Neural-network predictions for materials that may not exist (not first-principles results)

compound	symmetry	functional	formation energy [eV atom⁻¹]
monoclinic CsLa(SeO3)2	C2/m	ML-r²SCAN+rVV10	-1.94
Ta4Be3NiB3Os	C2/m	ML-DFT (r2SCAN)	-0.63
monoclinic CaFe	P2_1/m	ML-DFT (r2SCAN)	0.21
CsKUF6	P1	ML-r²SCAN+U	-3.65
Ca2La2MgTi3O12	P1	ML-r²SCAN+rVV10	-3.56
monoclinic BaS2O4F2·H2O	C2/c	ML-r²SCAN+rVV10	-1.89
tetragonal Rb5Co9CuAs10	I-4	ML-DFT (r2SCAN)	-0.29
tetragonal Ba4AgGa	P4/mmm	ML-r²SCAN+rVV10	-0.22
tetragonal LaCo2O2Mg	I4/mmm	ML-DFT (r2SCAN)	-1.68
tetragonal MgNbO2	I4/mmm	ML-DFT (r2SCAN)	-2.43
triclinic LiClO4	P-1	ML-r²SCAN+rVV10	-0.69
orthorhombic LuZrN2	Cmmm	ML-DFT (r2SCAN)	-1.99
triclinic Ta4V2Fe3B3O24	P-1	ML-DFT (r2SCAN)	-2.56
Ba5Nb2O12	Cm	ML-r²SCAN+U	-2.84
cubic Ni3CrSe4	P-43m	ML-DFT (r2SCAN)	-0.36
tetragonal PdNi4H	P4/m	ML-DFT (r2SCAN)	0.06
rhombohedral YPu4Cd2In2Pd5	R3m	ML-DFT (r2SCAN)	-0.66
Ca5Mn11Ga2Pb2O28	Pmmm	ML-r²SCAN+U	-2.26
orthorhombic SrIrZn	Imma	ML-DFT (r2SCAN)	-0.30
AgCdAlF6	P21/c	ML-DFT (r2SCAN)	-2.79
YZr2Al	Immm	ML-DFT (r2SCAN)	-0.19
triclinic InPd8	P-1	ML-DFT (r2SCAN)	-0.20
tetragonal BaLa5Te8	I-4	ML-r²SCAN+rVV10	-1.92
orthorhombic TlCu2O2	Imma	ML-r²SCAN+D4	-0.64